Zr5Ti5Co2As4 (No. 6), (10-2) slab / ML-r2SCAN / surface energy 1.80 J/m^2
PtBi2 on SiGe(001) / ML-r²SCAN with HSE06 band edges (remark: this method failed a lab check) / Φ_Bn 0.81 eV
antiperovskite Ti3AlN, Al–Ti exchange defect, charge: 0 / ML-r2SCAN / formation energy of a close antisite pair 1.60 eV
LaSnAu2Ga2 (No. 164), (01-12) slab / ML-r2SCAN / work function φ 3.91 eV